Compound & Functional & Remark & ΔE$_v$ (film relative to the substrate) [eV] \\
\hline
orthorhombic SrSnO$_3$(001)/cubic C(111) heterojunction, lattice match 2 & ML-r2SCAN+rVV10 with HSE06 band edges & - & -1.60 \\
I4/mcm CsN3(112) on Pa-3 ZnSe2(100) & ML-r2SCAN+rVV10 with HSE06 band edges & - & -1.48 \\
Immm CsO(010) on I-42d CuGaS2(110) & ML-r2SCAN+rVV10 with HSE06 band edges & - & 0.77 \\
tetragonal SnO$_2$(100)/monoclinic Sc$_2$Si$_2$O$_7$(010) heterojunction & ML-r2SCAN+rVV10 with HSE06 band edges & - & -1.24 \\
tetragonal AlGaAs$_2$(100) [zincblende (110)]/rhombohedral Ba$_3$As$_2$O$_8$(0001) heterojunction & ML-r2SCAN+rVV10 with HSE06 band edges & - & 0.55 \\
F-43m CdTe(100) on Fm-3m MgS(100) & ML-r2SCAN+rVV10 with HSE06 band edges & - & 1.32 \\
cubic ZnS(110)/Ruddlesden-Popper Ca$_3$Ti$_2$O$_7$(100) heterojunction & ML-r2SCAN+rVV10 with HSE06 band edges & - & 1.54 \\
I-42m Cu2ZnGeS4(001) on R-3m RbLuO2(0001) & ML-r2SCAN+rVV10 with HSE06 band edges & - & -0.81 \\
TiO$_2$(112) [I4$_1$/amd]/rhombohedral AgInO$_2$(01-12) heterojunction & ML-r2SCAN+rVV10 with HSE06 band edges & - & -1.37 \\
cubic Rb$_2$O(110)/cubic Cu$_3$NbSe$_4$(110) heterojunction, lattice match 2 & ML-r2SCAN+rVV10 with HSE06 band edges & - & 0.84 \\
stannite Cu$_2$CdSnTe$_4$(101)/Ca$_2$GeO$_4$(010) [Pbam] heterojunction, lattice match 2 & ML-r2SCAN+rVV10 with HSE06 band edges & - & 2.78 \\
Ia-3 Y2O3(110) on I-42d CuInS2(110) & ML-r2SCAN+rVV10 with HSE06 band edges & - & -2.39 \\
PbFCl-type BaHCl(001)/rhombohedral RbErO$_2$(0001) heterojunction & ML-r2SCAN+rVV10 with HSE06 band edges & 4f levels left out & -3.74 \\
PbFCl-type CaHBr(001)/cubic BeS(110) heterojunction, lattice match 3 & ML-r2SCAN+rVV10 with HSE06 band edges & - & -0.16 \\
rhombohedral Ga$_2$O$_3$(0001)/LiAs(0001) [P6$_3$/mmc] heterojunction & ML-r2SCAN+rVV10 with HSE06 band edges & - & -3.47 \\
orthorhombic AlInN$_2$(010) [wurtzite (10-10)]/tetragonal CuInSe$_2$(110) heterojunction & ML-r2SCAN+rVV10 with HSE06 band edges & - & -1.07 \\
tetragonal ZnSnAs$_2$(110)/tetragonal CuInS$_2$(101) heterojunction, lattice match 2 & ML-r2SCAN+rVV10 with HSE06 band edges & - & 0.45 \\
zircon-type NbBO$_4$(110)/palmierite-type Ba$_3$V$_2$O$_8$(01-12) heterojunction & ML-r2SCAN+rVV10 with HSE06 band edges & - & -0.53 \\
orthorhombic GeSe(100)/α-B$_6$O(01-12) heterojunction & ML-r2SCAN+rVV10 with HSE06 band edges & - & 0.63 \\
monoclinic Ba$_2$ZnO$_3$(001)/trigonal AgScSe$_2$(10-12) heterojunction & ML-r2SCAN+rVV10 with HSE06 band edges & - & -2.22 \\
α-Mg$_3$Sb$_2$(0001)/rhombohedral RbNdS$_2$(0001) heterojunction & ML-r2SCAN+rVV10 with HSE06 band edges & 4f levels left out & 0.58 \\
rhombohedral Bi$_2$Te$_3$(0001)/cubic Y$_2$Ti$_2$O$_7$(110) heterojunction & ML-r2SCAN+rVV10 with HSE06 band edges & - & 1.71 \\
orthorhombic LaInO$_3$(100)/HfO$_2$(011) [Pbca] heterojunction & ML-r2SCAN+rVV10 with HSE06 band edges & - & 0.25 \\
trigonal AgScSe$_2$(10-10)/rhombohedral Ba$_2$BiSbO$_6$(10-14) heterojunction & ML-r2SCAN+rVV10 with HSE06 band edges & - & 1.26 \\